At the ML-r²SCAN+rVV10 level, orthorhombic K2S3(110) on a rhombohedral KSmS2(10-14) substrate (remark: this method failed a lab check) shows a work of separation of 0.39 J/m².
At the ML-r²SCAN level, Ba2Y3Be6H6Rh7 (P1, triclinic) shows a shear modulus of 35.9 GPa.
According to ML-r²SCAN+rVV10 with HSE06 band edges, Pm-3m KMgF3(100) on I222 Ag2BaSnSe4(100) has a valence offset (film less substrate) of -4.81 eV.
According to ML-r²SCAN+rVV10, single-layer WSi2N4 supported on Ni(111) has a unrelaxed work of separation of 0.51 J/m².
According to ML-r²SCAN, Y4Ga2In5 (P2/m, monoclinic) has a formation energy of -0.61 eV/atom.
According to ML-r²SCAN+rVV10 with HSE06 band edges, Au(111) in contact with BeO(10−10) (wurtzite structure) has an electron barrier of 5.92 eV.
At the ML-r²SCAN with HSE06 band edges level, Li on Hg's site in Na2HgSnSe4 (I-42m) (remark: further charges may be stable) shows a transition level above valence band (0/-1) of 0.29 eV.
According to ML-r²SCAN, a (0001)-oriented Cu3In surface (P63/mmc, hexagonal) has a work function of 4.63 eV.
According to ML-r²SCAN with HSE06's shift, Si–Na–B–O glass (27 at.% Si, 7.1 at.% Na, 3.4 at.% B and 62.5 at.% O) (remark: a learned potential made the glass; this method failed a lab check) has an estimated Tauc gap of 6.77 eV.
According to ML-r²SCAN+rVV10, a (211)-oriented YbLiSe2 surface (I41/amd, tetragonal) has a work function of 5.22 eV.
At the ML-HSE level, Co on Cu's site in KCu2NbSe4 (Ama2) (remark: further charges may be stable) shows a transition level above valence band (0/-1) of 1.84 eV.
According to ML-r²SCAN+U, normal spinel manganese gallium oxide has a mean electron effective mass of 0.30 m_e.
According to ML-r²SCAN, MgAl2SeO6 (C2/c, monoclinic) has a bulk modulus of 123 GPa.
According to ML-r²SCAN, RaU2O7 (I41/amd, tetragonal) has a mean electron effective mass of 18.1 m_e.
At the ML-HSE06 + SOC level, Si0.875Sn0.125/Si0.71875Ge0.28125 on Ge(110) (remark: this method failed a lab check) shows a hole barrier from the first layer into the second of 0.01 eV.
According to ML-r²SCAN, Gd6Y18TiV3O48 (C2/m, monoclinic) has an estimated band gap of 0.00 eV.
At the ML-r²SCAN level, amorphous Fe44B34C13Co9 (remark: a learned potential made the glass) shows a density of 6.80 g/cm³.
At the ML-r²SCAN+rVV10 level, BaSrAgSb (F-43m) shows a static dielectric constant of 36.9.
According to ML-r²SCAN with HSE06 band edges, C_O in BaSr2O3 (Immm, orthorhombic) (remark: further charges may be stable) has a transition level above valence band (+1/0) of 2.04 eV.
According to ML-r²SCAN, LaMgNiGa2 (R-3) has a formation energy of -0.50 eV/atom.
According to ML-r²SCAN+rVV10, Vac_Se^{×} in Mg2AlSbSe2 (P3m1, trigonal) (Se-rich conditions) has a formation energy of 4.30 eV.
At the ML model of the study of a defect (r²SCAN, against HSE06's band edges) level, Sm replacing Mg in trigonal Ca2MgO3 (P-3m1) (remark: further charges may be stable) shows a defect's formation energy in mid-gap, under the growth that favours it of -0.76 eV.
At the ML-r²SCAN level, GeAs2O6 (Cc, monoclinic) shows a hole mass of 2.91 m_e.
At the ML-r²SCAN level, La3In2Si4 (C2/m) shows an estimated band gap of 0.00 eV.